ML estimates for materials that may not exist (not first-principles results).

formula; space group; theory; electron polaron effective mass [m₀]
BaGa(BO3)F2; P-62c; ML-r2SCAN; 0.96
La2BeNiO6; R-3; ML-r²SCAN+U; 1.60
Sb2Te3As6S9; P-1; ML-r²SCAN+rVV10 and r²SCAN; 0.60
Y3ScO6; Cmc2_1; ML-r2SCAN; 7.0
MgThN2; I-42d; ML-r2SCAN; 0.79
W3SeO8; P-1; ML-r²SCAN+rVV10 and r²SCAN; 1.34
NaFe3BiO6; Pmn2_1; ML-r2SCAN; 2.84
SrY2Se4; Imma; ML-r²SCAN+rVV10 and r²SCAN; 0.61
Ba13CaSb6P3; P-3; ML-r²SCAN+rVV10 and r²SCAN; 0.57
Ag2Si2O5; Ccc2; ML-r2SCAN; 0.89
Rb3GaS3; C2/m; ML-r²SCAN+rVV10 and r²SCAN; 0.62
CuInGeTe4; I-4; ML-r²SCAN+rVV10 and r²SCAN; 0.391
Sr2TiGa2SnS5; R-3m; ML-r²SCAN+rVV10 and r²SCAN; 1.22
Hg2OF2; P42/nmc; ML-r2SCAN; 0.51
MgBe2Ge8Te9Se2; Cmc21; ML-r2SCAN; 0.308
Ba6La4TaNbFe2Sb10; P2; ML-r²SCAN+rVV10 and r²SCAN; 0.89
H3OCl; I-4m2; ML-r²SCAN+rVV10 and r²SCAN; 0.79
Ca5(SbO4)3F; P-1; ML-r2SCAN; 0.93
Ba3TeSe2; P-3m1; ML-r²SCAN+rVV10 and r²SCAN; 0.59
CsKCd2As2; P63/mmc; ML-r²SCAN+rVV10 and r²SCAN; 0.062
ZnO2; P63mc; ML-r²SCAN+U+rVV10 and r²SCAN+U; 2.14
KSrP3O9; P-6c2; ML-r2SCAN; 1.09
BaAu2GeS4; I222; ML-r²SCAN+rVV10 and r²SCAN; 0.50
In2TiSe5; C2/m; ML-r²SCAN+rVV10 and r²SCAN; 1.04